crystal; functional; remark; effective work function [eV]
crystalline AgHf/amorphous ZrO2 interface; ML-r2SCAN; "a learned potential made the glass; this method failed a lab check"; 3.61